## V3Re2Ni10Ru3Au2 (space group P4mm)
ML-r²SCAN, quasi-harmonic to first order results
mean linear thermal expansion at 300 K by r2SCAN: 9.3 10⁻⁶/K

## tin sesquiselenide (space group R$\bar{3}$)
ML-r²SCAN results
mean linear thermal expansion at 300 K: 15.2 ppm/K

## Ir2Be (space group Cmme)
ML-r²SCAN, quasi-harmonic to first order results
mean linear thermal expansion at 300 K by r2SCAN: 7.0 10⁻⁶/K

## TiSrN$_2$ (space group R$\bar{3}$)
ML-r²SCAN, quasi-harmonic to first order results
mean linear thermal expansion at 300 K by r2SCAN: 6.1 10⁻⁶/K

## Ru$_2$FeNp$_3$C$_6$ (space group R$\bar{3}$m)
ML-r²SCAN, quasi-harmonic to first order results
mean linear thermal expansion at 300 K by r2SCAN: 7.2 10⁻⁶/K

## Sc$_6$Sb$_5$ (space group Ibam)
ML-r²SCAN, quasi-harmonic to first order results
mean linear thermal expansion at 300 K by r2SCAN: 12.1 10⁻⁶/K

## AgOs$_3$ (space group P4/nmm)
ML-r²SCAN, quasi-harmonic to first order results
mean linear thermal expansion at 300 K by r2SCAN: 8.3 10⁻⁶/K

## AuCuIn$_4$ (space group Cmce)
ML-r²SCAN, quasi-harmonic to first order results
mean linear thermal expansion at 300 K by r2SCAN: 18.7 10⁻⁶/K